Surrogate-model predictions

{"formula": "film of ZrSi2-type HfGe2(021) on orthorhombic LaInO3(100)", "xc": "ML-estimated r²SCAN+rVV10", "remark": "this method failed a lab check: work of separation", "work of separation [J/m²]": 1.2}
{"formula": "P63/mcm Ti5Si3(10-10) on I4/mmm In(101)", "xc": "ML-estimated r²SCAN+rVV10", "work of separation [J/m²]": 2.7}
{"formula": "film of hexagonal Hf5Si3(10-10) on α-SrTa2O6(100)", "xc": "ML-estimated r²SCAN+rVV10", "remark": "this method failed a lab check: work of separation", "work of separation [J/m²]": 2.1}
{"formula": "film of cubic SrMg(100) on tetragonal MoSi2(101)", "xc": "ML-estimated r²SCAN+rVV10", "work of separation [J/m²]": 2.5}
{"formula": "film of hexagonal ZrB2(10-11) on cubic ScB12(110)", "xc": "ML-estimated r²SCAN+rVV10", "work of separation [J/m²]": 4}
{"formula": "P-3m1 Co2AlSi2(0001) on Pnma BaSi2O5(100)", "xc": "ML-estimated r²SCAN+rVV10", "remark": "this method failed a lab check: work of separation", "work of separation [J/m²]": 0.3}
{"formula": "film of fcc Al(111) on hexagonal Li3P(0001)", "xc": "ML-estimated r²SCAN+rVV10", "remark": "this method failed a lab check: work of separation", "work of separation [J/m²]": 0.8}
{"formula": "I-42m Cu2HgSiTe4(001) on I-42d AgGaSe2(101)", "xc": "ML-estimated r²SCAN+rVV10", "work of separation [J/m²]": 0.5}
{"formula": "Fm-3m TbTe(100) on P-3m1 Tm2O2S(0001)", "xc": "ML-estimated r²SCAN+rVV10", "remark": "this method failed a lab check: work of separation", "work of separation [J/m²]": 1.1}
{"formula": "film of fcc Cu(111) on monoclinic Ba2Bi2O5(10-1)", "xc": "ML-estimated r²SCAN+rVV10", "remark": "this method failed a lab check: work of separation", "work of separation [J/m²]": 0.8}
{"formula": "I41/amd Sn(101) on I-42d CuAlS2(110)", "xc": "ML-estimated r²SCAN+rVV10", "remark": "this method failed a lab check: work of separation", "work of separation [J/m²]": 0.6}
{"formula": "film of cubic NiAl(110) on orthorhombic CaZrO3(100)", "xc": "ML-estimated r²SCAN+rVV10", "remark": "this method failed a lab check: work of separation", "work of separation [J/m²]": 1.4}
{"formula": "film of rhombohedral Y2C(10-14) on tetragonal ZnGeP2(110)", "xc": "ML-estimated r²SCAN+rVV10", "remark": "this method failed a lab check: work of separation", "work of separation [J/m²]": 2}
{"formula": "film of cubic CoSi2(110) on FeB-type ZrGe(001)", "xc": "ML-estimated r²SCAN+rVV10", "work of separation [J/m²]": 2.5}
{"formula": "film of fcc Pt(111) on rhombohedral Fe2O3(01-12)", "xc": "ML-estimated r²SCAN+rVV10", "remark": "this method failed a lab check: work of separation", "work of separation [J/m²]": 1.8}
{"formula": "Ag(001) coating on KTaO3(110)", "xc": "ML-estimated r²SCAN+rVV10", "remark": "this method failed a lab check: a work of adhesion's change between two substrates", "work of separation [J/m²]": 0.7}